None of the values below was calculated or measured; each is a machine-learned estimate of what the named method would yield. Some random noise has been added.

With exchange and correlation described by ML-predicted r2SCAN meta-GGA, the relaxed work of adhesion for the Be(0001)/Ti-terminated TiB2(0001) (aluminium diboride type) stack with H at a dose of 9.5e14 cm^-2 between the layers (remark: not checked against measurements) is 2.2 J m-2.
At the ML-predicted HSE06 hybrid DFT level, the complex binding energy (positive if bound) for neutral defects for a manganese-for-gallium substitution paired with an antimony-for-phosphorus substitution in 3C-gallium phosphide is about 0.60 eV.
In the case of a P–N defect pair ($\mathrm{P_{O}}$–$\mathrm{N_{i}}$) in HZO (HfZrO$_{4}$) (No. 7, an ordered alloy), the complex binding energy (neutral pair from neutral constituents, > 0 is attractive) from ML-predicted HSE06 hybrid DFT is 4.2 eV.
With exchange and correlation described by ML-predicted HSE06 hybrid DFT, the association energy for neutral pair from neutral constituents (isolated defects minus complex) for a pair made of a W-on-N substitution and H in an interstitial position in sinoite (Si₂N₂O) is about 4.1 eV.
Entry for Se on O's site next to interstitial Ti in wurtzite ZnO (P63mc): ML-predicted HSE06 hybrid DFT complex binding energy (neutral pair from neutral constituents, positive means attraction) = -0.07 eV.
In this work, the association energy (neutral pair from neutral constituents, positive means attraction) for a nearest-neighbor S_O–V_Hf pair in HfSiO₄ (I4₁/amd) at the ML-predicted HSE06 hybrid DFT level is 5.3 eV.
Evaluating the relaxed separation energy per unit area for PtCoO2(01-12) (delafossite type) covered first with 12.3 atoms/nm² of O and then with Ni(001) (remark: not checked against measurements) with ML-predicted r2SCAN meta-GGA gives 1.20 J m-2.
At the ML-predicted r2SCAN meta-GGA level, the segregation energy for an extra Na atom between lattice sites sitting between the Li film and the SiGe(110) surface (remark: an idealized interface) is -1.23 eV.
ML-predicted HSE06 hybrid DFT | the (Nb_Ge–Nb_Si) defect complex in zinc-blende SiGe (F-43m, no. 216, an ordered alloy) | binding energy (positive if they attract) (between neutral defects) | 1.3 eV
